{"compound": "rhombohedral BaCo₂P₂O₈", "space_group": "R-3, no. 148", "method": "ML-r2SCAN+U", "hole mass [m_e]": 8.2}
{"compound": "P4₂/mnm RuIn₃(101)/R-3 Y₆WO₁₂(11-20) interface", "method": "ML-r2SCAN+rVV10 with HSE06 band edges", "valence offset (film less substrate) [eV]": 3.03}
{"compound": "cubic Ga₂Ni₆La₃", "space_group": "Im-3m, no. 229", "method": "ML-r²SCAN", "plasma frequency [eV]": 2.05}
{"compound": "amorphous GeAsSe (atomic ratio Ge:As:Se = 24:23:53)", "method": "ML-r2SCAN+rVV10", "remark": "a learned potential made the glass", "density [g/cm³]": 4.37}
{"compound": "ErIr2Se2", "space_group": "Pm-3m", "system": "(100) surface", "method": "ML-r²SCAN", "work function [eV]": 4.34}
{"compound": "rhombohedral Nb₂BaRbK₃Se₈", "space_group": "R-3, no. 148", "system": "(11-26) face", "method": "ML-RPBE", "adsorption energy of Cl by RPBE [eV]": -0.33}
{"compound": "monoclinic TcS₂Cl₂", "space_group": "C2/m, no. 12", "method": "ML-r2SCAN+rVV10", "electron effective mass [electron masses]": 2.55}
{"compound": "Hf3Al13Co4Pd3", "space_group": "Pmm2", "method": "ML-r²SCAN", "plasma frequency [eV]": 2.99}
{"compound": "monoclinic Be₂MgS₃", "space_group": "Cc, no. 9", "system": "silver substituting for beryllium", "method": "ML-r2SCAN with HSE06 band edges", "remark": "further charges may be stable", "transition level above valence band (0/-1) [eV]": 1.46}
{"compound": "Ba3(BH4)3(BO3)", "space_group": "Cmc21", "method": "ML-HSE", "electronic permittivity": 2.84}
{"compound": "K(110) on Al2O3(0001) (corundum structure)", "method": "ML-r2SCAN+rVV10 with HSE06 band edges", "electron barrier [eV]": 2.90}
{"compound": "orthorhombic MgOHF", "space_group": "Pnma, no. 62", "method": "ML-r2SCAN+rVV10", "remark": "without LO-TO splitting", "highest zone-center phonon [cm⁻¹]": 3775}